These calculated values have been blurred a little, so none is exact.

Within approximate r2SCAN, the metastable ε(+3/+2) − E_v for the Ge–F complex (Ge_Si–F_C) in 4H-CSi comes to 0.6 eV.
If you need the binding energy E_b for neutral pair from neutral constituents (positive means attraction) for the Au–vacancy pair (V_Si–Au_Si) in Si-I, approximate HSE06 gives about 3.37 eV.
With exchange and correlation described by approximate HSE06 (VASP, on a learned potential's structure, coarse mesh), the E_seg per defect for a Σ5(210) Cu grain boundary with C at interstitial sites 1 and 2 is about -1.62 eV.
The predicted ε(+2/+1) − E_v for Al on Y's site next to Al on Y's site in cubic Y2O3 (Ia-3) (remark: the host may rearrange around Al_Y–Al_Y(+2)), using approximate r2SCAN, is about -0.36 eV.
For C2/m Sb2AsS2(20-1) on P4mm BaTiO3(110), the approximate r²SCAN+rVV10 with HSE06 band edges barrier height for holes going from Sb2AsS2 to BaTiO3 is about 2.84 eV.
Density functional theory with approximate HSE06 puts the ε(+2/+1) − E_v for Sn on In's site next to W on In's site in InGaZnO4 (P2/m, an ordered alloy) (remark: at or just beyond a band edge in HSE06) at about 2.96 eV.
The ε(+1/−1) − E_v for F on O's site next to Sn on Hf's site in monoclinic HfO2 (P21/c), according to approximate r2SCAN, is about 3.95 eV.
According to approximate r²SCAN (VASP, unrelaxed), the electron barrier height shift for As for Si in the film (site 8, with 9 Ti as neighbours) at a contact of amorphous Ti0.62(Si,Ge)0.38 on Si0.5Ge0.5, sample 2 equals about 0.04 eV.
The binding energy E_b for neutral pair from neutral constituents (positive means attraction) obtained with approximate HSE06 for the O–B complex (O_N–B_Ga) in wurtzite GaN is 0.71 eV.
The approximate r2SCAN number for the acceptor ionization energy (0/−1) of a Si self-interstitial (Si_i) in diamond cubic Si (Fd-3m, no. 227) is about 1.1 eV.
Going by approximate HSE06+SOC, the electron barrier height shift for S_Si at the a-Ti0.50Si0.50/Si contact (plane 3, site 2, 4 Si neighbours, sample 21) should be about -0.71 eV.
Within approximate r2SCAN, the site-energy difference ΔE (Al0.25Ga0.75N interior − GaN interior) for the Zn-for-Al or Zn-for-Ga substitution at the heterointerface of Al0.25Ga0.75N on (0001)-oriented GaN (2.85×10¹⁴ per cm²) comes to 0.0 eV.
Approximate HSE06 | the Zr–Y complex (Zr_Al–Y_Al) in wurtzite AlN | binding energy E_b for Y_Al⁰ + Zr_Al⁻¹ → (Y_Al-Zr_Al)⁻¹ (positive means attraction) | about 0.6 eV
Question: For a 3-fold supercell of the Σ27(115) boundary in copper containing a tight-site monovacancy, what is the E_seg per defect in approximate r2SCAN? Answer: about -0.04 eV.
What does approximate r2SCAN give for the E_seg per defect of a (10-15) grain boundary in Ru, second form, with O in hole 2? about -2.1 eV.
For a system consisting of P solute in Ir at 800 K, the approximate r2SCAN minimum segregation energy is -2.1 eV.
The approximate HSE06 result for the binding energy E_b for E_F at the CBM (positive means attraction) of N on O's site next to Si on Hf's site in HfO2 (Pca21) (remark: N_O–Si_Hf(-6) may not be converged; some electrons of N_O–Si_Hf(-6) may be the host's own) is about 0.35 eV.
